{"formula": "Y3MgLa3S8", "sg": "R-3m", "xc": "ML-r2SCAN meta-GGA", "K/μ": 1.71}
{"formula": "Zn2PdPt3", "sg": "Pmm2", "xc": "ML-r2SCAN meta-GGA", "K/μ": 3.13}
{"formula": "AgCu4Sc", "sg": "#187", "xc": "ML-r2SCAN meta-GGA", "K/μ": 2.85}
{"formula": "Zn4Sc3S8", "sg": "C2/m", "xc": "ML-r2SCAN meta-GGA", "K/μ": 2.04}
{"formula": "Pt2Ti5", "sg": "#15", "xc": "ML-r2SCAN meta-GGA", "K/μ": 2.89}
{"formula": "Mn2NiTe4", "sg": "#227", "xc": "ML-r2SCAN meta-GGA", "K/μ": 2.59}
{"formula": "CoGa2Si3As4", "sg": "#115", "xc": "ML-r2SCAN meta-GGA", "K/μ": 1.71}
{"formula": "Pu5Ga5Cu2Pd2", "sg": "P2", "xc": "ML-r2SCAN meta-GGA", "K/μ": 2.18}
{"formula": "Hf4NbV3Zn4B4Au2", "sg": "#99", "xc": "ML-r2SCAN meta-GGA", "K/μ": 1.85}
{"formula": "Fe5MnB3", "sg": "#38", "xc": "ML-r2SCAN meta-GGA", "K/μ": 1.54}
{"formula": "GaW2Si", "sg": "Ama2", "xc": "ML-r2SCAN meta-GGA", "K/μ": 1.87}
{"formula": "AgSr3", "sg": "#62", "xc": "ML-r2SCAN meta-GGA", "K/μ": 2.32}
{"formula": "Ni2CdMn2CaAs4", "sg": "#174", "xc": "ML-r2SCAN meta-GGA", "K/μ": 2.25}
{"formula": "TiLaZn2Ge2", "sg": "Amm2", "xc": "ML-r2SCAN meta-GGA", "K/μ": 1.54}
{"formula": "Ga4P3H8C5N", "sg": "Cc", "xc": "ML-r²SCAN+rVV10", "K/μ": 1.50}
{"formula": "Gd2Sm3Cs3Fr2Te10", "sg": "#6", "xc": "ML-r²SCAN+rVV10", "K/μ": 1.75}
{"formula": "Au19Ga3Zn8La3", "sg": "#2", "xc": "ML-r2SCAN meta-GGA", "K/μ": 4.32}
{"formula": "Ga4Ge3", "sg": "#12", "xc": "ML-r2SCAN meta-GGA", "K/μ": 1.60}
{"formula": "KNiCuGa", "sg": "R3m", "xc": "ML-r2SCAN meta-GGA", "K/μ": 2.35}
{"formula": "InSi12Ir3PdRu3", "sg": "P2/m", "xc": "ML-r2SCAN meta-GGA", "K/μ": 1.97}
{"formula": "LaIn13Rh8", "sg": "P2/m", "xc": "ML-r2SCAN meta-GGA", "K/μ": 2.55}
{"formula": "Ni4Y2GeP3", "sg": "#99", "xc": "ML-r2SCAN meta-GGA", "K/μ": 1.81}
{"formula": "WCu2Al4MnTi6", "sg": "#139", "xc": "ML-r2SCAN meta-GGA", "K/μ": 1.93}
{"formula": "AlAg3Ca2", "sg": "#25", "xc": "ML-r2SCAN meta-GGA", "K/μ": 2.75}
{"formula": "Zr2MnCu", "sg": "Pmc21", "xc": "ML-r2SCAN meta-GGA", "K/μ": 2.81}
{"formula": "MgRh4Zn2Bi", "sg": "P4/mmm", "xc": "ML-r2SCAN meta-GGA", "K/μ": 2.22}
{"formula": "Ta5Nb3C4", "sg": "Pm", "xc": "ML-r2SCAN meta-GGA", "K/μ": 1.81}
{"formula": "TlCo4La4", "sg": "#36", "xc": "ML-r2SCAN meta-GGA", "K/μ": 3.18}
{"formula": "SnCu5Ge", "sg": "#123", "xc": "ML-r2SCAN meta-GGA", "K/μ": 3.16}
{"formula": "Ag2MoLa4", "sg": "#12", "xc": "ML-r2SCAN meta-GGA", "K/μ": 3.25}
{"formula": "GaTaHf2C2", "sg": "#194", "xc": "ML-r2SCAN meta-GGA", "K/μ": 1.41}
{"formula": "ZnAuTi4N2", "sg": "#187", "xc": "ML-r2SCAN meta-GGA", "K/μ": 1.79}